Surrogate-model predictions for materials that may not exist:

At the ML-DFT-r2SCAN level, the (102) surface of NdBi2O4I (P4/mmm) (from the bulk band edges) (remark: 4f levels left out) shows a VBM depth below vacuum of 5.75 eV.
At the ML-DFT-r2SCAN level, the (100) surface of In4Ga6O15 (I-4m2) (from the bulk band edges) shows a VBM depth below vacuum of 6.83 eV.
At the ML-DFT-r2SCAN level, a (10-10)-oriented surface of Ca2MgO8RaSi2 (No. 164) (from the bulk band edges) shows a VBM depth below vacuum of 4.54 eV.
According to ML-DFT-HSE06, a (021)-oriented surface of AsAu2O8V (No. 15) (from the bulk band edges) has a VBM depth below vacuum of 8.57 eV.